Estimates, from a fitted model

# ML-estimated energy gap [eV]
YCu0.99Na0.01S2 is 2.45
Na0.2K0.8Ag2PS4 is 2.91
Sn0.93Co0.07O2 [P4_2/mnm] is 3.54
CuNi(SrN)4 is 0.88
Ca2Zn0.25Cd0.75P2 is 1.91
Nb2Zn2Pd2Pt4O17 is 1.76
TbTlSe2 is 1.45
Zn2.1Be0.9P2 is 1.52
Ga2CuSe3.84S0.16 is 1.58
EuGaN2 is 1.84
Al0.84B0.16N [P63mc] is 5.86
Sn0.4In0.6Bi2Te4 is 0.26
Ga2CoSe4 is 1.86
GaGeAsSe is 1.19
GaAs0.82Sb0.18 is 0.98
Zn4P2Br3 is 2.52
K2Rb2Eu4Nb2O13 is 3.53
RbBa3Ta0.94Nb0.06O6 [R-3c] is 4.01
Sr2MgS3 is 4.11
SiBAs is 1.31
Nd3W(BrO2)3 [P6_3/m] is 3.35
NaB3P2O10 is 7.88
LaFeAs0.9P0.1O0.85 is 0.31
K2MgSe2O8 is 5.13